ML-r²SCAN gives a neutral Al monovacancy (VAl) in Au5Al6O12 (P-62m) (in the aluminum-rich limit) a formation energy of 9.53 eV.
ML-r2SCAN+rVV10 predicts that S at infinite dilution in Bi (bismuth) (R-3m) has a heat of solution from its element of 0.30 eV.
ML-r2SCAN+U+rVV10 predicts that SnLa2I2Cl6 (C2/m) has a hole mass of 2.01 m_e.
ML-r2SCAN on a learned potential's paths gives Cu migration by the vacancy mechanism in Cu2InGaN4 (I-4) (charge: 1, path: the easiest) a migration barrier of 1.34 eV.
ML-r²SCAN predicts that CsRhZn (Amm2) has a shear modulus of 11.1 GPa.
ML-r2SCAN with HSE06's shift predicts that Si0.6Ba0.27Zr0.13OxNy glass (N/(N+O) = 0.14) (remark: a learned potential made the glass; this method failed a lab check) has a predicted Tauc gap of 4.75 eV.
ML-HSE06 with spin–orbit coupling gives InSb/In0.75Ga0.25Sb on GaSb(001) (remark: this method failed a lab check) an electron barrier from the first layer into the second of -0.03 eV.
ML-r²SCAN predicts that the Cs2NaIrF6(111) surface (Fm-3m) has a surface energy of 0.44 J/m2.